These calculated values have been blurred a little, so none is exact

With approximate HSE06, we obtain for the first-neighbour pair formed by a single N atom replacing S and the Re-on-W substitution in bulk 2H-WS2 (remark: the donor level of Re_W is probably too deep) a complex binding energy, N_S(-1) + Re_W(+1) → N_S–Re_W(0) of 0.59 eV. With approximate HSE06, we obtain for a complex of a N_O substitution and substitutional Zr on the Si sublattice in alpha-quartz SiO2 a pair binding energy (N_O(0) + Zr_Si(0) → N_O–Zr_Si(0)) of -0.57 eV. With approximate HSE06, we obtain for the nearest-neighbour pair of the As-on-Te substitution and Ag occupying one Cd site in cubic CdTe (remark: the host may rearrange around As_Te(+1)) a binding energy (attraction positive) for Ag_Cd(0) + As_Te(+1) + h⁺ → Ag_Cd–As_Te(+2) of 0.81 eV. Calculations on the Hf_Al substitutional defect directly beside the H_i defect in alpha-Al2O3 (R-3c) with approximate HSE06 yield a binding energy associated with Hf_Al(0) + H_i(-1) → Hf_Al–H_i(-1) of 1.27 eV. Calculations on Si in place of one Ga atom next to a Si_Ga substitution in zinc-blende GaP with approximate HSE06 yield a binding energy of the neutral pair of -0.31 eV. With approximate HSE06, we obtain for the Al-on-Si substitution as a nearest neighbour of the Te_Si substitutional defect in diamond cubic Si a binding energy for E_F pinned at the conduction band's bottom of 1.13 eV. Calculations on Cd replacing a Ga atom paired with a Si_Ga substitution in wurtzite GaN (P63mc) with approximate HSE06 yield a pair binding energy at total charge 0 of 0.43 eV. Calculations on a complex of a Mg atom occupying an In site and an extra, interstitial F atom in bixbyite In2O3 with approximate HSE06 (remark: Mg_In–F_i can rearrange into a lower defect; F_i can rearrange into a lower defect) yield a fixed-charge binding energy for Mg_In(-1) + F_i(-1) → Mg_In–F_i(-2) of -0.43 eV. Calculations on a single Be atom replacing Al immediately neighbouring the N vacancy in wurtzite AlN with approximate HSE06 yield a binding energy (positive if they attract) (Be_Al(0) + v_N(+2) → Be_Al–v_N(+2)) of 2.48 eV. Calculations on the Mg-on-Hf substitution directly beside substitutional Sr on the Hf site in polar orthorhombic HfO2 with approximate HSE06 yield a pair binding energy for a Fermi level at mid-gap of 0.08 eV. Calculations on the Ag_Zn-Sn_Zn pair in wurtzite ZnO with approximate HSE06 yield a neutral complex dissociation energy of 1.81 eV. Calculations on Al on Mg's site next to B on Mg's site in MgO (Fm-3m) with approximate HSE06 (remark: Al_Mg–B_Mg can rearrange into a lower defect) yield a Fermi-level-dependent binding energy at mid-gap of -0.27 eV. With approximate HSE06, we obtain for the Ge_Si-P_Si complex in beta-Si3N4 (remark: Ge_Si–P_Si(-3) has rearranged away from the named sites; some electrons of Ge_Si–P_Si(-3) may be the host's own) a fixed-charge binding energy (q = -3) of -0.18 eV. With approximate HSE06, we obtain for Si substituting for B next to the V_B defect in c-BN (remark: v_B(-3) may not be converged) a binding energy for E_F pinned at the conduction band's bottom of 2.16 eV. Calculations on O substituting for C directly beside a single N atom replacing C in 3C-SiC with approximate HSE06 yield a reaction energy gain for N_C(+1) + O_C(+1) → N_C–O_C(+2) of -0.47 eV. With approximate HSE06, we obtain for the N_O-Y_Zr pair in ZrSiO4 (I41/amd) a binding energy at E_F = mid-gap of -0.6 eV. With approximate HSE06, we obtain for Be at a site normally held by Ga adjacent to a single H interstitial in β-Ga2O3 (C2/m) a binding energy (positive if they attract) (Be_Ga(0) + H_i(+1) → Be_Ga–H_i(+1)) of 0.19 eV. Calculations on a nearest-neighbor pair of a C_O substitution and an Al_Hf substitution in HfZrO4 (Pc) (an ordered alloy) with approximate HSE06 yield a pair binding energy at total charge -3 of -0.04 eV. With approximate HSE06, we obtain for the nearest-neighbour configuration of Sr at a site normally held by Zr and the Ge_Zr substitutional defect in monoclinic ZrO2 (P21/c) a binding energy (attraction positive) for Ge_Zr(-2) + Sr_Zr(-2) → Ge_Zr–Sr_Zr(-4) of -0.53 eV. Calculations on one O atom in place of a host N atom and the N monovacancy on neighbouring sites in Si2N2O (Cmc21) with approximate HSE06 (remark: v_N(0) can rearrange into a lower defect; v_N can rearrange into a lower defect) yield a charge-neutral pair binding energy of 3.07 eV. With approximate HSE06, we obtain for the nearest-neighbour pair of Sb occupying one Ge site and Sb substituting for Ge in germanium a Fermi-level-dependent binding energy at the conduction band's bottom of 0.14 eV. Calculations on Al on C's site next to As on C's site in cubic diamond (C) with approximate HSE06 yield a binding energy for E_F pinned at the conduction band's bottom of -0.49 eV. With approximate HSE06, we obtain for a complex of the Zr-on-Sc substitution and substitutional Mg on the Sc site at nearest-neighbour separation in cubic Sc2O3 (Ia-3) (remark: the host may rearrange around Mg_Sc(+1)) a binding energy (positive if they attract) (Fermi level at the host's own trapped hole's level) of -0.25 eV. Calculations on a vacant O site next to a vacancy on the Ti site in rutile TiO2 (P42/mnm) with approximate HSE06 (remark: sensitive to the host's soft mode; the host may rearrange around v_O–v_Ti(0); the host may rearrange around v_Ti(0)) yield a binding energy of the neutral pair of 4.55 eV. Calculations on Al on Ge's site next to Ga on Ge's site in rutile GeO2 with approximate HSE06 yield a fixed-charge binding energy for Al_Ge(0) + Ga_Ge(-1) → Al_Ge–Ga_Ge(-1) of 0.03 eV. Calculations on Si on Ga's site next to a vacancy of In in InGaZnO4 (P2/m) (an ordered alloy) with approximate HSE06 (remark: Si_Ga–v_In can rearrange into a lower defect) yield a complex binding energy for total charge -2 of 1.06 eV. Calculations on a nearest-neighbor pair of a vacant oxygen site and a missing hafnium atom in hafnon, HfSiO4 with approximate HSE06 (remark: v_Hf(-4) may not be converged) yield a stabilization energy of the pair in v_Hf(-4) + v_O(+1) → v_Hf–v_O(-3) of 2.91 eV.